crystal  functional  result
Sr3GeO(010)/HfSe3(001) heterostructure  ML-r2SCAN+rVV10 with HSE06 band edges  valence band lineup (Sr3GeO measured from HfSe3) 0.7 eV
SrIn2O4(001)/tetragonal YNbO4(100) heterostructure  ML-r2SCAN+rVV10 with HSE06 band edges  valence band lineup (SrIn2O4 measured from YNbO4) 0.8 eV
BaAl2O4(0001)/AgInS2(110) heterostructure  ML-r2SCAN+rVV10 with HSE06 band edges  valence band lineup (BaAl2O4 measured from AgInS2) -2.1 eV
Pca21 Bi2MoO6(100) on F-43m TiCoSb(110)  ML-r2SCAN+rVV10 with HSE06 band edges  valence band lineup (Bi2MoO6 measured from TiCoSb) -2.3 eV
Ge3N4(10-10)/Ge(110) heterostructure, fit 2  ML-r2SCAN+rVV10 with HSE06 band edges  valence band lineup (Ge3N4 measured from Ge) -1.9 eV
V2O5(001)/Cu3TaTe4(110) heterostructure  ML-r2SCAN+rVV10 with HSE06 band edges  valence band lineup (V2O5 measured from Cu3TaTe4) -2.4 eV
FeSe2(010)/La2Si2O7(011) heterostructure  ML-r2SCAN+rVV10 with HSE06 band edges  valence band lineup (FeSe2 measured from La2Si2O7) 0.9 eV
P41212 MgAs4(100) on P63/mmc MoS2(0001)  ML-r2SCAN+rVV10 with HSE06 band edges  valence band lineup (MgAs4 measured from MoS2) 0.7 eV
SnS2(0001)/GaP(110) heterostructure, fit 2  ML-r2SCAN+rVV10 with HSE06 band edges  valence band lineup (SnS2 measured from GaP) -1.4 eV
SnSe(111) [Cmcm]/HfS2(0001) heterostructure, fit 2  ML-r2SCAN+rVV10 with HSE06 band edges  valence band lineup (SnSe measured from HfS2) 1.6 eV
Fm-3m KF(100) on I-42m Ag2ZnSnS4(001)  ML-r2SCAN+rVV10 with HSE06 band edges  valence band lineup (KF measured from Ag2ZnSnS4) -3.4 eV
NaYS2(0001)/YScO3(100) heterostructure, fit 2  ML-r2SCAN+rVV10 with HSE06 band edges  valence band lineup (NaYS2 measured from YScO3) 1.7 eV